Machine-learning estimates for real and hypothetical materials (not simulated directly).

Formula & Space group & System & Theory & Result \\
\hline
Bi$_{2}$TeSe$_{2}$ & R$\bar{3}$m & - & ML-r2SCAN+rVV10 & isotope-pure κ$_{ph}$ at room temperature, averaged over directions (BTE, r2SCAN) 1.68 W/(m K) \\
GaMgS$_{5}$ & I$\bar{4}$ & temperature: 300 & ML-r²SCAN & isotope-pure κ$_{ph}$ at room temperature, averaged over directions (BTE, r2SCAN) 3.13 W/(m K) \\
SrGaScSe4 & P4/nbm & at 300 K & ML-r2SCAN+rVV10 & lattice thermal conductivity κ$_{pure}$ of isotopically pure material 2.25 W/(m K) \\
LiAlSi & F-43m & at 300 K & ML-r²SCAN & lattice thermal conductivity κ$_{pure}$ of isotopically pure material 21.9 W/(m K) \\